Estimated by a model fitted to DFT

Q: What does ML-predicted r2SCAN give for diffusing I interstitials in charge state +3 in SrTiO3 (I4/mcm) (tetragonal)?
A: The migration barrier is 1.5 eV.

Task: estimate the surrogate HSE06 result for Na in interstitial configuration in charge state +1 in ZrO2 (P21/c) (monoclinic).
Answer: migration barrier 2.29 eV

Q: What does ML-r2SCAN give for vacancy-mediated Nb diffusion in ZnSe (F-43m) (zinc-blende, on Zn's site, paired with a vacancy of Zn, charge +1)?
A: The migration barrier is 1.71 eV.

Task: estimate the surrogate HSE06 result for one N atom in place of a host O atom paired with the Ta_In substitutional defect at nearest-neighbour distance in bixbyite In2O3 (Ia-3) (remark: shallow levels aren't counted).
Answer: E(+6/+5) − E_VBM 0.51 eV